Machine-learning estimates, not calculations

Pm-3m BaNbO3(100) on C2/c LiTa3O8(110)
functional: ML-estimated r²SCAN+rVV10
remark: this method failed a lab check: work of separation
ideal work of separation: 1.2 J m⁻²